Formula & Space group & Case & Theory & Remark & Result \\
\hline
Zn3Tl(SeO4)2 & P-3m1 & - & ML-r2SCAN & - & mean electron mass 1.39 m_e \\
YBiO3 & R3c & - & ML-r2SCAN & - & static permittivity 23.2 \\
Pt3Sn(111) on MoSi2(101) (molybdenum disilicide structure) & - & - & ML-r2SCAN+rVV10 & this method failed a lab check & work of separation 3.46 J/m² \\
NiCuCd2Zn2 & P4mm & neutral V_Zn, zinc chemical potential at its upper limit & ML-r2SCAN & - & defect formation energy 0.79 eV \\
PbSnO3 & Pbam & - & ML-HSE06 & without LO-TO splitting & top optical phonon 730 cm-1 \\
Tl2CuPdF6 & I4/mmm & - & ML-r2SCAN & without LO-TO splitting & top optical phonon 515 cm-1 \\
Ba2MgAu2 & C2/m & - & ML-r2SCAN & - & predicted band gap 0.00 eV \\
cubic LuRh2(110)/rhombohedral NiTiO3(0001) & - & - & ML-r2SCAN+rVV10 with HSE06 band edges & this method failed a lab check & electron barrier 0.90 eV \\
(101)-oriented RuLiBr2Cl surface & Immm & - & ML-r2SCAN+rVV10 & - & surface energy 0.26 J/m2 \\
Mg5Zn5Te4S6 & Pmm2 & - & ML-HSE06 & - & predicted band gap 2.16 eV \\
film of Tl(0001) on orthorhombic perovskite-structured CaTiO3(100) & - & - & ML-r2SCAN+rVV10 & this method failed a lab check & work of separation 0.52 J/m² \\
(110)-oriented PtIn2 surface & P4/mmm & - & ML-r2SCAN & - & work function 4.32 eV \\
Pt & - & isolated Ti impurity & ML-r2SCAN & - & heat of solution from its element -4.15 eV \\
non-crystalline Ge0.36Sb0.35Se0.29 & - & - & ML-r2SCAN & a learned potential made the glass & static dielectric constant 29.8 \\
amorphous Ge15Se67Pb18 & - & - & ML-r2SCAN+rVV10 & a learned potential made the glass & formation energy -0.19 eV/atom \\
Al0.1875Ga0.8125As0.8125P0.1875/Si0.78125Ge0.125Sn0.09375, (110) orientation, at the in-plane lattice constant of Si0.625Ge0.375 & - & - & ML-HSE06 + spin-orbit coupling & this method failed a lab check & hole barrier from the first layer into the second -0.25 eV \\